Estimates, from a fitted model

Columns: ML-estimated band gap [eV]; ML-estimated θ_D [kelvins]; ML-estimated mean atomic volume [Å³]; ML-estimated bulk modulus [gigapascals]
Li2Zn0.9Cd2.1Se4O12: 4.8 290 14.1 41.4
Sb0.76Bi0.24SI: 1.7 150 30 21.6
Zn3AsN (Pm-3m): 0.8 340 14.6 100
K5Ho2Sb3F26: 6.2 240 15.6 26.4
Pr0.5Ce1.5Se4MoO14 (P-1): 2.9 290 14.6 46.5
Ca4EuSn2H3O11: 3.5 440 12.1 106
Rb4Be0.7Cd0.3P2: 1.4 160 36 18.3
NaZnPSe4: 2.5 190 26 23.1
SrZr0.9999Bi0.0001O3: 5.6 540 13.8 154
Bi3RhWO9: 1.7 290 13.4 89
Mo0.99Fe0.01S2: 1.8 310 17.6 54
PrOF: 5.6 380 15.2 122
Mg(ClO3)2: 7.8 310 14.1 21.3
Cl28Dy3Na3Rb8Sn4: 3.8 170 30 18.9
Fe3P7Se8: 0.9 320 19.5 49.7
Cu2NiSn0.94Ge0.06Se4: 1.1 230 22 61
Lu0.15Pr0.85SbO4: 3.8 420 13.4 146
Ba0.06Sr1.94CuMoS6: 1.3 260 22 46.3
Ru0.98Fe0.02S1.96: 1.3 540 14.6 191
Cu2SnO4 (Pbam): 2.0 420 11.0 129
Lu0.21Pr0.79VO4 (I41/amd): 3.4 390 14.3 116
Bi2Te0.4S2.6: 0.55 190 27 38.8
Y0.06La0.94GaO3: 4.6 500 11.9 171
CaPd2.2Zn0.8O4: 0.9 380 11.8 160
Cs3Sc4Al3Fe2S14: 1.8 270 24 41.7
NdTm3O6: 5.1 390 14.6 154
EuAgHoO3: 2.3 290 15.6 106
ScLaSSeO: 2.3 300 20 84
ZnGe0.05Si0.95As2: 1.8 350 22 75
Be1.98Pd0.02C: 2.1 1500 6.9 186
KAg11P4O16: 2.7 220 14.1 73
Cs0.25K0.75Sr2Nb3O10: 3.4 430 14.4 101